Output of a DFT surrogate for real and hypothetical materials (not simulated directly).

Ni3Sn4/InAs(001) stack by ML-r2SCAN with HSE06 band edges (remark: this method failed a lab check) => electron Schottky barrier -0.3 eV
InGaAs (In content 81.25%)/InGaP (In content 81.25%) heterojunction, pseudomorphic on InP(001) by ML-HSE06 + SOC (remark: this method failed a lab check) => conduction band lineup (In0.8125Ga0.1875P measured from In0.8125Ga0.1875As) 0.5 eV
monoclinic YVO4 [No. 12], (110)-oriented surface by an ML model of the study of adsorption in HSE06 (starting from r2SCAN+rVV10's structures) => energy of adsorption of CO from the Heyd–Scuseria–Ernzerhof (HSE06) functional -0.2 eV
triclinic Al11O15N [No. 1], H_N by ML-HSE (remark: further charges may be stable) => transition level ε(0/-1) measured from the VBM 5.7 eV
trigonal WSeO [No. 164], neutral V_W, μ_W at the W-rich limit by ML-r2SCAN+rVV10 => defect formation energy 5.7 eV
a-Ti13Si11.6Al5.3B5.3O64.9 by ML-r2SCAN+rVV10 (remark: a learned potential made the glass) => per-atom formation energy -3.0 eV per atom
amorphous B35Ta62Co3 by ML-r²SCAN (remark: a learned potential made the glass; the modulus is about 15% above a fully relaxed glass's) => modulus of elasticity 239 GPa
orthorhombic Li6Zn9N8 [No. 20] by ML-r²SCAN => electronic contribution to the dielectric constant from r2SCAN 7.0
Ba4Ni3MoP6 [Cmcm] by ML-r²SCAN => predicted band-gap energy 0.0 eV
monoclinic Na2CuV2O4F6·2H2O [No. 14] by ML-r²SCAN => effective mass (holes) 18 mₑ
stack with a mixed oxide of dysprosium (50%) and tellurium (50%) between amorphous SiO2 and amorphous HfO2 by ML-r²SCAN (remark: a learned potential made the glass; this method failed a lab check; the HfO2 is largely crystalline) => threshold voltage shift ΔVth -0.48 V
orthorhombic Bi2GeSe5 [No. 44], temperature: 300 by ML-r²SCAN => lattice contribution to the thermal conductivity at room temperature (directional average, single isotope per element, r2SCAN + BTE) 0.6 W/(m K)